Output of a DFT surrogate for real and hypothetical materials.

Ge–In0.1875Al0.8125As0.8125Sb0.1875 heterointerface, coherently strained to (001)-oriented Ge by ML-HSE06 with spin–orbit coupling (remark: this method failed a lab check) -> hole barrier from the first layer into the second 0.66 eV